Ti3CoRh2 in P4/mmm | ML-DFT (r2SCAN) | bulk modulus: 190 GPa
amorphous Si86Ni14 oxynitride with 24% N | ML-r²SCAN+rVV10 (remark: a learned potential made the glass) | ρ: 2.7 g/cm3
Pd (111) [Fm-3m] contact to Sr2TiO4 (110) [I4/mmm] | ML-r²SCAN+rVV10 with HSE06 band edges (remark: this method failed a lab check) | barrier height ΦBn: 0.8 eV
Cs2RbUCl6 in Pmmn | ML-r²SCAN+rVV10 | bulk modulus: 18 GPa
Rb3AgCo2Cl8 in P-3m1 | ML-r²SCAN+U+rVV10 | conduction-band effective mass: 12 m_e
NaCsMoBr6 in P-31c | ML-hybrid DFT (HSE06) | predicted VBM–CBM gap: 1.1 eV
Mg6Ti3Sn2GeN12 in P-1 | ML-hybrid DFT (HSE06) | predicted VBM–CBM gap: 2.8 eV
Y2MgCd3SiPb2O13 in R-3, (10-14) facet | ML-DFT (PBEsol) | IP: 5.9 eV